Within ML-r2SCAN+rVV10, monoclinic AgGaI₄O₁₂ [P2₁] is found to have an electron effective mass m* of 1.8 mₑ.
a PtSi/InAs(110) Schottky contact was studied in ML-DFT (r2SCAN), where its interfacial energy equals 0.7 J/m².
Sc3TiNi4 [P4/mmm] was studied in ML-DFT (r2SCAN), where its Drude plasma energy ħΩ_p equals 5.1 eV.
Within ML-hybrid DFT (HSE06), the (010) facet of monoclinic Ni₃O₈Sb₂ [Cm] (from the bulk band edges) is found to have a valence band maximum below the vacuum level of 7.3 eV.
Within ML-DFT (r2SCAN), monoclinic GaHfO₅Sc [C2/c] (T = 300 K) is found to have a κL (isotopically pure) of 9 W/mK.
triclinic Br₃Cl₃RbYZn [P1̄] was studied in ML-r2SCAN+rVV10, where its electron effective mass m* equals 1.2 mₑ.
Within ML-DFT (r2SCAN), MgIn5 [P1] is found to have a Drude plasma energy ħΩ_p of 7.7 eV.
Within ML-r2SCAN+rVV10, cubic Bi₄Na₉Rb₃ [Pm3̄m] is found to have an electron effective mass m* of 0.09 mₑ.
monoclinic C₈H₁₂NO₅PS₂ [P2₁/m] was studied in ML-r2SCAN+rVV10, where its hole effective mass mh* equals 7 mₑ.
tetragonal CaNi₃Sc₂ [P4/mmm] was studied in ML-DFT (r2SCAN), where its predicted band gap equals 0.0 eV.
silicon strontium titanium aluminum oxide glass (Sr/(Si+Sr+Ti+Al) = 0.37, Ti/(Si+Sr+Ti+Al) = 0.09, Al/(Si+Sr+Ti+Al) = 0.06) was studied in ML-DFT (r2SCAN) (remark: a learned potential made the glass), where its energy of formation per atom equals -3.2 eV atom⁻¹.
Within an ML model of the study of a defect (r2SCAN, against HSE06's band edges, with one trapped carrier's self-interaction removed), a Nb-on-Al substitution in cubic Al₈As₇Sb [F4̄3m] (remark: further charges may be stable) is found to have a defect formation energy for a midgap Fermi level, minimized over the allowed atomic chemical potentials of 2.4 eV.